Properties predicted by machine learning

Calculations on a neutral antimony vacancy (VSb) in Ba3ScInSb4 (space group Pmn21) (Sb-rich) with ML-DFT-r2SCAN yield an E_form of 2.47 eV.
Calculations on a neutral silver vacancy (VAg) in AgAlO2 (space group R-3m) (Ag-rich) with ML-DFT-r2SCAN yield an E_form of 1.45 eV.